Properties predicted by machine learning for known or invented materials:

Crystal; Functional; Remark; W_sep [J/m^2]
cubic lanthanum hafnate (110)/rhombohedral bismuth telluride (0001) interface; ML-r2SCAN+rVV10; this method failed a lab check; 0.24